Estimates for ideal, clean interfaces

- hexagonal Ru(10$\bar{1}$0)/tetragonal Nb$_5$Se$_4$(100): estimated r²SCAN+rVV10 work of separation W$_{sep}$ 2.6 J/m^2
- Im-3m Ta(100) on Pm-3m LaSn3(111): estimated r²SCAN+rVV10 work of separation W$_{sep}$ 2.8 J/m^2
- tetragonal PbTiO$_3$(100)/zinc-blende BN(100): estimated r²SCAN+rVV10 work of separation W$_{sep}$ 2.9 J/m^2
- cubic CoSi$_2$(110)/chalcopyrite AgInTe$_2$(110): estimated r²SCAN+rVV10 (remark: this method failed a lab check: work of separation) work of separation W$_{sep}$ 1.3 J/m^2
- zircon-type CaCrO$_4$(101)/cubic Ca$_3$BiN(110): estimated r²SCAN+rVV10 work of separation W$_{sep}$ 1.6 J/m^2
- body-centered cubic Ta(110)/NaCl-type NdN(100): estimated r²SCAN+rVV10 (remark: this method failed a lab check: work of separation) work of separation W$_{sep}$ 2.6 J/m^2
- cubic FeNi$_3$(111)/rhombohedral B(10$\bar{1}$1): estimated r²SCAN+rVV10 (remark: this method failed a lab check: work of separation) work of separation W$_{sep}$ 4.4 J/m^2
- tetragonal Hf$_3$Ge$_2$(100)/cubic LaH$_2$(110): estimated r²SCAN+rVV10 work of separation W$_{sep}$ 1.7 J/m^2
- tetragonal LaOF(100)/tetragonal HgCdTe$_2$(100) [zincblende (110)]: estimated r²SCAN+rVV10 work of separation W$_{sep}$ 0.4 J/m^2
- C54 RuAl$_2$(101)/orthorhombic Sr$_2$Si(001): estimated r²SCAN+rVV10 work of separation W$_{sep}$ 1.7 J/m^2
- hexagonal ScTe(10$\bar{1}$1)/hexagonal NbAu$_2$(10$\bar{1}$0): estimated r²SCAN+rVV10 work of separation W$_{sep}$ 2.6 J/m^2
- trigonal Ta$_2$C(10$\bar{1}$0)/monoclinic Ga$_4$GeO$_8$(20$\bar{1}$): estimated r²SCAN+rVV10 (remark: this method failed a lab check: work of separation) work of separation W$_{sep}$ 1.9 J/m^2
- P63/mmc Be(0001) on Cmmm BiTi8O7(010): estimated r²SCAN+rVV10 work of separation W$_{sep}$ 1.8 J/m^2
- MAX-phase V$_2$GaC(0001)/hexagonal Ru(10$\bar{1}$0): estimated r²SCAN+rVV10 work of separation W$_{sep}$ 5.9 J/m^2
- W(110) on a CuAl2-type Ta$_2$Si(112) substrate: estimated r²SCAN+rVV10 (remark: this method has passed no lab check, and failed one on pairs that react) work of separation W$_{sep}$ 4.8 J/m^2
- I4/mcm Cr5B3(112) on Cmce FeSi2(110): estimated r²SCAN+rVV10 (remark: this method failed a lab check: work of separation) work of separation W$_{sep}$ 5 J/m^2